Estimated by a model fitted to DFT

1. wurtzite gallium nitride, defect pair of a manganese dopant on a gallium site and an antimony dopant on a gallium site: ML-DFT-HSE06 binding energy (positive if they attract) (Mn_Ga(+1) + Sb_Ga(+2) → Mn_Ga–Sb_Ga(+3)) -0.63 eV
2. 4H-silicon carbide, defect pair of a chlorine dopant on a carbon site and a lithium dopant on a silicon site: ML-predicted DFT-HSE06 binding energy (positive if they attract) (Fermi level at the valence band's top) 2.61 eV
3. monoclinic hafnium oxide (P2$_1$/c, monoclinic), defect pair of a sulfur dopant on an oxygen site and an interstitial cobalt atom: ML-DFT-HSE06 binding energy (positive if they attract) (S_O(0) + Co_i(0) → S_O–Co_i(0)) 0.44 eV
4. theta-alumina (C2/m, monoclinic), defect pair of a gallium dopant on an aluminum site and an yttrium dopant on an aluminum site: ML-predicted DFT-HSE06 binding energy (positive if they attract) (Ga_Al(0) + Y_Al(0) → Ga_Al–Y_Al(0)) 0.01 eV